Within ML-r²SCAN, Au4Y3Zn2 (space group C2/m, no. 12) is found to have a plasma frequency of 4.52 eV.
Al4Ga5Zn (space group P4/m, no. 83) was studied in ML-r²SCAN, where its plasma frequency equals 9.68 eV.
B6Y3Zn8 (space group Fmmm, no. 69) was studied in ML-r²SCAN, where its plasma frequency equals 3.53 eV.
Within ML-r²SCAN, PtRh5 (space group Cmmm, no. 65) is found to have a plasma frequency of 8.18 eV.
AgCaSnY (space group F-43m, no. 216) was studied in ML-r²SCAN, where its plasma frequency equals 3.31 eV.
Within ML-r²SCAN, Y2Pd4SiGa3 (space group P4/m) is found to have a plasma frequency of 4.37 eV.
Within ML-r²SCAN, Ir2RhW (space group Amm2, no. 38) is found to have a plasma frequency of 4.50 eV.
Within ML-r2SCAN+rVV10, As5Sb2Sc6Sn2Te (space group Cmmm, no. 65) is found to have a plasma frequency of 3.73 eV.
CGa2Mn2Y (space group P4/mmm, no. 123) was studied in ML-r²SCAN, where its plasma frequency equals 2.93 eV.
Within ML-r2SCAN+rVV10, PtSb4 (space group P21/c, no. 14) is found to have a plasma frequency of 3.24 eV.
CaAl5 (space group P6/mmm) was studied in ML-r2SCAN, from the Fermi surface, where its mean plasma frequency equals 6.83 eV.
Within ML-r²SCAN, Au3Fe11In2Pd48 (space group P4/mmm, no. 123) is found to have a plasma frequency of 4.28 eV.
Within ML-r²SCAN, Au2GaRh6 (space group Immm, no. 71) is found to have a plasma frequency of 4.19 eV.
Co3Hf6Pt6VY4 (space group P4/mmm, no. 123) was studied in ML-r²SCAN, where its plasma frequency equals 2.73 eV.
ordered Hg0.75Cd0.25Se (space group I-42m, no. 121) was studied in ML-r2SCAN+rVV10, where its plasma frequency equals 0.70 eV.
Within ML-r²SCAN, CrP3Th4 (space group P2/c, no. 13) is found to have a plasma energy in r2SCAN of 2.01 eV.
Pt3Sc4Sn (space group R-3m, no. 166) was studied in ML-r²SCAN, where its plasma frequency equals 4.10 eV.
HfNb (space group C2/m, no. 12) was studied in ML-r²SCAN, where its plasma frequency equals 4.49 eV.
Within ML-r²SCAN, CuPt2Zn (space group I4/mmm, no. 139) is found to have a plasma frequency of 7.07 eV.
Within ML-r²SCAN, Al8Mg (space group I4/mmm, no. 139) is found to have a plasma frequency of 9.63 eV.
Within ML-r²SCAN, VFe3Zn (space group Cmcm) is found to have a plasma frequency of 3.80 eV.
Within ML-r²SCAN, GaGe2La2 (space group C2/c, no. 15) is found to have a plasma frequency of 2.46 eV.
Within ML-r²SCAN, CuGeLi2 (space group F-43m, no. 216) is found to have a plasma energy in r2SCAN of 7.04 eV.
Within ML-r2SCAN+rVV10, Zr4SnSe8 (space group Pnna) is found to have a plasma frequency of 1.95 eV.